Machine-learning estimates, not calculations

crystal & method & remark & work of separation [J/m²] \\
\hline
P63/mmc NiSb(10-10) on Fm-3m Ir(110) & ML-r2SCAN+rVV10 & - & 2.8 \\
Pt(111)–ThO2(110) interface & ML-r2SCAN+rVV10 & this method failed a lab check: a work of adhesion's change between two substrates & 1.33 \\
I4/mmm In(101) on R-3m CdCl2(0001) & ML-r2SCAN+rVV10 & this method failed a lab check: work of separation & 0.24 \\
Sr(001)–OsO2(110) interface & ML-r2SCAN+rVV10 & this method has passed no lab check, and failed one on pairs that react & 2.82 \\
La(0001) [P63/mmc] on a La2SiO5(10-1) [P21/c] substrate & ML-r2SCAN+rVV10 & this method failed a lab check: work of separation & 1.14 \\
Ti5Si3(10-10) [P63/mcm] on a KAlF4(001) [P4/mbm] substrate & ML-r2SCAN+rVV10 & this method failed a lab check: work of separation & 0.25 \\
MgI2(0001) [P-3m1] on a LaRhO3(110) [Pnma] substrate & ML-r2SCAN+rVV10 & - & 0.27 \\
Ir(111)–HfSi2(111) interface & ML-r2SCAN+rVV10 & this method has passed no lab check, and failed one on pairs that react & 4.54 \\
Y5Si3(10-10) [P63/mcm] on a Be(10-10) [P63/mmc] substrate & ML-r2SCAN+rVV10 & - & 2.84 \\
R-3m Pt2Te3(0001) on P-3m1 Pr2O2Se(0001) & ML-r2SCAN+rVV10 & this method failed a lab check: work of separation & 0.63 \\
Na(100) [Im-3m] on a MgAg(110) [Pm-3m] substrate & ML-r2SCAN+rVV10 & - & 0.9 \\
LaOCl(001) [P4/nmm] on a ScF3(100) [Pm-3m] substrate & ML-r2SCAN+rVV10 & - & 0.59 \\
Y2C(10-14) [R-3m] on a LuRh2(110) [Fd-3m] substrate & ML-r2SCAN+rVV10 & - & 3.35 \\
Co2MnGe(111) [Fm-3m] on an InS(010) [Pnnm] substrate & ML-r2SCAN+rVV10 & this method failed a lab check: work of separation & 2.5 \\
Ta2Se3(10-1) [P21/m] on a Bi2Ir2O7(100) [Fd-3m] substrate & ML-r2SCAN+rVV10 & - & 0.77 \\
LaS(100) [Fm-3m] on a CaMg2As2(10-11) [P-3m1] substrate & ML-r2SCAN+rVV10 & this method failed a lab check: work of separation & 1.04 \\
Nb2Se9(001) [P-1] on a SrHCl(001) [P4/nmm] substrate & ML-r2SCAN+rVV10 & - & 0.19 \\
MnBi(10-10) [P63/mmc] on a Nb2Se3(10-1) [P21/m] substrate & ML-r2SCAN+rVV10 & - & 0.38 \\
MgB2(10-11) [P6/mmm] on a PtSn(10-11) [P63/mmc] substrate & ML-r2SCAN+rVV10 & - & 2.44 \\
WB(001) [I41/amd] on a MgB2(0001) [P6/mmm] substrate & ML-r2SCAN+rVV10 & - & 4.68 \\
Nd(0001) [P63/mmc] on a BaF2(110) [Fm-3m] substrate & ML-r2SCAN+rVV10 & this method failed a lab check: work of separation & 0.56 \\
ErMg(110) [Pm-3m] on a Sb2Te3(0001) [R-3m] substrate & ML-r2SCAN+rVV10 & this method failed a lab check: work of separation & 1.9 \\
La(001)–Sn-terminated Zr2SnC(0001) interface & ML-r2SCAN+rVV10 & this method has passed no lab check, and failed one on pairs that react & 2.7 \\
P-3m1 Ta2C(01-11) on Pm-3m CsBr(110) & ML-r2SCAN+rVV10 & this method failed a lab check: work of separation & 0.51 \\
P-6m2 LiPd(10-10) on R-3m RbTbSe2(10-11) & ML-r2SCAN+rVV10 & this method failed a lab check: work of separation & 1.03 \\
F-43m CdSe(100) on Fm-3m MgSe(100) & ML-r2SCAN+rVV10 & - & 0.38 \\
Fm-3m Co2FeSi(111) on Pm-3m Ti3InN(111) & ML-r2SCAN+rVV10 & - & 4.5 \\
CdSe(110) [F-43m] on a BaHBr(001) [P4/nmm] substrate & ML-r2SCAN+rVV10 & - & 0.25 \\
YSi2(103) [I41/amd] on a TiH2(101) [I4/mmm] substrate & ML-r2SCAN+rVV10 & - & 1.63 \\
CrB4(001) [Pnnm] on a SrCaSi(001) [Pnma] substrate & ML-r2SCAN+rVV10 & this method failed a lab check: work of separation & 2.22 \\
Al(001)–AlN(10−10) interface & ML-r2SCAN+rVV10 & this method failed its lab check & 2.15 \\
YZn(100) [Pm-3m] on a LaSn3(111) [Pm-3m] substrate & ML-r2SCAN+rVV10 & - & 2.19 \\